# Learned estimates of DFT results for materials that may not exist

Calculations on Ca2ZnHfS5 in Cmc21 with ML-r²SCAN yield an ε_elec from r2SCAN of 6.17. With ML-r²SCAN, we obtain for melt-quenched amorphous Zr0.77Hf0.12Ta0.11O2.055 (remark: a learned potential made the glass) a static k value of 23.2.